README: all listed values are machine-learned estimates of what the stated method would give and should not be cited as calculations or measurements. Some random noise has been added.

[ML-estimated r2SCAN] The work of adhesion (energy per area to part the interface into relaxed surfaces, leaving the impurity where the energy is lower) for Ag(111) on Zr-ended ZrB2(0001) (aluminium diboride structure) with 6.6 F atoms per square nanometre between them (remark: not checked against measurements) is about 0.69 J/m².
With ML-estimated r2SCAN, the interfacial work of separation for the Sb(0001)/B-ended HfB2(0001) (aluminium diboride structure) stack with F at a dose of 2.9e14 cm^-2 between the layers (remark: not checked against measurements) is 0.19 J/m2.
The ML-estimated r2SCAN number for the work of separation of the Cu(111)/corundum-type Al2O3(11-20) stack with 1.2e15 atoms/cm² of O between the layers (remark: not checked against measurements) is 0.8 J/m2.
ML-estimated HSE06 puts the neutral-state binding energy for a single Na interstitial adjacent to S on a host lattice site in silicon at 0.5 eV.
The ML-estimated r2SCAN data give the segregation energy for interstitial Hf at the boundary between Si3Ge(001) and a film of amorphous Ga2O3 (remark: an idealized interface; a learned potential made the glass) as -5.3 eV.
ML-estimated r2SCAN predicts the relaxed work of separation for NiAl(110) deposited over an amount of F equivalent to 0.88 ML on N-ended Ta2N(-12-11) (ε-Fe2N structure) (remark: not checked against measurements) to be 0.35 J/m².
The short answer is that the ML-estimated r2SCAN segregation energy (energy change on moving the dopant from inside the semiconductor to its most stable interface site) for As substituting for Si at the Si(001) face beneath a layer of RhSi (remark: an idealized interface) is -0.9 eV.
For C at an interstitial site in the first coordination shell of the Si_Sb substitutional defect in zinc-blende GaSb, the binding energy (drop in energy from two distant neutral defects to one neutral pair) at the ML-estimated HSE06 level of theory is about 1.3 eV.
The solute segregation energy (energy with the dopant at its preferred interface site less that with it in the semiconductor) for substitutional Al on the Si site sitting between the CoSi2 film and the Si(110) surface (remark: an idealized interface), according to ML-estimated r2SCAN, is about -1.4 eV.
Density functional theory with ML-estimated HSE06 puts the total vacancy-dopant binding energy for a vacancy whose nearest neighbours include one Se and three In in Ge (remark: all defects neutral) at 5.6 eV.
ML-estimated r2SCAN | NiAl(110) bonded to molybdenum disilicide-type WSi2(001) with 3.6e14 Cr atoms per square centimetre in between (remark: not checked against measurements) | relaxed work of separation (cost per unit area of detaching the film, with the impurity on the more favourable face) | 2.3 J/m2
The ML-estimated HSE06 data give the defect-defect binding energy for substitutional Al on the Ge site and an extra Ru atom between lattice sites in adjacent positions in the SiGe lattice (remark: all defects neutral) as about 1.4 eV.
Result for the Ni(111)/rutile-type SnO2(100) interface after the addition of 13.2 atoms/nm² of Al (remark: not checked against measurements), ML-estimated r2SCAN level, relaxed work of adhesion: 3.1 J/m².
In this work, the neutral complex binding energy for SiGe with the Se_Si substitutional defect sitting right next to the O_Ge substitutional defect at the ML-estimated HSE06 level is 2.36 eV.
This section concerns substitutional Se on the P site directly beside a single Sc atom replacing In in zinc-blende InP, whose neutral binding energy (referenced to the two isolated neutral defects, positive if pairing is favoured) in ML-estimated HSE06 is 0.3 eV.
